Machine-learning estimates, not calculations

* monoclinic zirconia (space group P2<sub>1</sub>/c), Se–Sc complex (SeO–ScZr): surrogate HSE06 hybrid DFT binding energy E<sub>b</sub> (> 0 is attractive) for neutral pair from neutral constituents 1.47 eV
* zinc-blende gallium phosphide (space group F-43m), N–Re complex (N<sub>i</sub>–Re<sub>Ga</sub>): estimated HSE06 hybrid DFT binding energy E<sub>b</sub> (> 0 is attractive) for (Re<sub>Ga</sub>-N<sub>i</sub>)<sup>1+</sup> formed from Re<sub>Ga</sub><sup>1+</sup> + N<sub>i</sub><sup>0</sup> 1.15 eV
* HfZrO<sub>4</sub> (HZO) (space group Pc), Si–P complex (SiZr–PHf), an ordered alloy: ML-HSE06 hybrid DFT (remark: shallow levels aren't counted) ε(2+/1+) − E<sub>v</sub> 0.87 eV
* 4H-SiC (space group P63mc), Cd on C's site next to interstitial C: ML-HSE06 hybrid DFT (remark: shallow levels aren't counted) ε(3+/2+) − E<sub>v</sub> 0.09 eV